Learned estimates of DFT results for known or invented materials:

Ni₂ZnB in Cmcm / ML-r²SCAN / Im ε_inter at ħω = 3 eV 11
Ga₉In₂Nb in C2/m / ML-r²SCAN / Im ε_inter at ħω = 3 eV 19
ZrPt₉Sb₂ in P4/mmm / ML-r²SCAN / Im ε_inter at ħω = 3 eV 23
Ba₄Ca₃V₃Zn₃Rh in Pmm2 / ML-r²SCAN / Im ε_inter at ħω = 3 eV 7.5
Zr₅Pb₂B₈ in P3̄m1 / ML-r²SCAN / Im ε_inter at ħω = 3 eV 15
YNi₄Sb₂ in P4₂/mnm / ML-r²SCAN / Im ε_inter at ħω = 3 eV 10
La₅MgAlTe₅ in R3 / ML-r2SCAN+rVV10 / Im ε_inter at ħω = 3 eV 5.2
Hf3ZrSiB5 in I41md / ML-r²SCAN / Im ε_inter at ħω = 3 eV 14
CaMg3ZnCu2Ag in P21/m / ML-r²SCAN / Im ε_inter at ħω = 3 eV 5.9
Ni₂Nb₉Te₆ in P6̄2m / ML-r²SCAN / Im ε_inter at ħω = 3 eV 15
Sc6In3GaSn2Au12 in R-3m / ML-r²SCAN / Im ε_inter at ħω = 3 eV 11
HfCo₄Ir in F4̄3m / ML-r²SCAN / Im ε_inter at ħω = 3 eV 18
Ba₆Mg₄Ag₄Sn₇Bi in P6̄ / ML-r²SCAN / Im ε_inter at ħω = 3 eV 14
Mg₆Au₂Ga in P3̄m1 / ML-r²SCAN / Im ε_inter at ħω = 3 eV 6.1
Zn₂ZrPb in P6₃/mmc / ML-r²SCAN / Im ε_inter at ħω = 3 eV 19
Mg2Ga6Ag6Rh in P3 / ML-r²SCAN / Im ε_inter at ħω = 3 eV 12
Tl5Sn3Br12 in P-62m / ML-r2SCAN+rVV10 / Im ε_inter at ħω = 3 eV 1.7
CeTi₄Al₈ in I4/mmm / ML-r²SCAN / Im ε_inter at ħω = 3 eV 15
Li₈Sm₇As₁₀ in P2₁/m / ML-r²SCAN / Im ε_inter at ħω = 3 eV 11
Y₃Ag₄Ge₂As₂ in Immm / ML-r²SCAN / Im ε_inter at ħω = 3 eV 16
BaAl₂Si₂ in Pnma / ML-r²SCAN / Im ε_inter at ħω = 3 eV 27
Nb3AlIn3Ga3Pd7 in C222 / ML-r²SCAN / Im ε_inter at ħω = 3 eV 14
SrMgIrZn2 in P4/mmm / ML-r²SCAN / Im ε_inter at ħω = 3 eV 9
RuZn₃ in I4/mmm / ML-r²SCAN / Im ε_inter at ħω = 3 eV 17
Sr6La6Al5Sn6 in Immm / ML-r²SCAN / Im ε_inter at ħω = 3 eV 12
Y₂PdHfAs₄ in C2 / ML-r²SCAN / Im ε_inter at ħω = 3 eV 11
BaRhAlP in P4/nmm / ML-r²SCAN / Im ε_inter at ħω = 3 eV 7.4
TiAuZn in P6₃/mmc / ML-r²SCAN / Im ε_inter at ħω = 3 eV 11
La2InBi in Cmcm / ML-r2SCAN+rVV10 / Im ε_inter at ħω = 3 eV 11
CaLaYAl₂ in Cmcm / ML-r²SCAN / Im ε_inter at ħω = 3 eV 8
Nb₄PdSi in P4/mcc / ML-r²SCAN / Im ε_inter at ħω = 3 eV 18
Pt₂CuZn in I4/mmm / ML-r²SCAN / Im ε_inter at ħω = 3 eV 12